Predictions of a model fitted to DFT

According to ML-r2SCAN+rVV10, Cs₂HgSe (Fm3̄m) has an effective hole mass of 1.20 m_e.
At the ML-r2SCAN+rVV10 level, As₅₂Te₄₈ glass (remark: a learned potential made the glass) shows a material density of 5.32 g/cm³.
At the ML-r²SCAN level, Ta2B on Ge(001) shows an interfacial energy σ of 1.37 J/m^2.
According to ML-r²SCAN, Rb₂SrCd₂O₄ (C2/m) has a CBM effective mass of 0.41 m_e.
At the ML-r2SCAN with HSE06 band edges level, CrB2 on AlGaN2(10-10) (remark: this method failed a lab check) shows a Schottky barrier to the conduction band of 1.75 eV.
At the ML-r2SCAN+rVV10 level, W (110) on top of spinel-type MgAl₂O₄ (001) (remark: this method failed a lab check) shows a W_sep of 0.97 J/m^2.
According to ML-r²SCAN, a dilute Co solute in Cr (P63/mmc) has an enthalpy of dissolution of the solute from its elemental form of 0.39 eV.
According to ML-r²SCAN, BaPt on amorphous HfSiO4 (remark: a learned potential made the glass; this method failed a lab check) has an effective workfunction Φ_eff of 3.67 eV.
At the ML-HSEsol level, Na₄Al₂Mn₅Nb₄O₂₅ (P1) shows a clamped-ion dielectric permittivity ε(∞) of 4.76.
According to ML-r2SCAN+rVV10 with HSE06 band edges, a film of orthorhombic Y₃TaO₇ (010) on cubic Si (100), coincidence cell 3 has a valence band offset ΔEv (positive if lower in Si) of -3.04 eV.
At the ML-r2SCAN+rVV10 with HSE06 band edges level, a hexagonal Cr₂AlC (101̄0) contact on rhombohedral AgScO₂ (0001) (remark: this method failed a lab check) shows a Schottky barrier to the conduction band of 2.13 eV.
At the ML-HSE06 with spin–orbit coupling level, the interface of Al₀.₅In₀.₅Sb with Al₀.₃₁₂₅In₀.₆₈₇₅Sb, (001) orientation, at the in-plane lattice constant of In₀.₆₂₅Ga₀.₃₇₅Sb (remark: this method failed a lab check) shows a valence band offset ΔEv (positive if lower in In₀.₆₈₇₅Al₀.₃₁₂₅Sb) of -0.10 eV.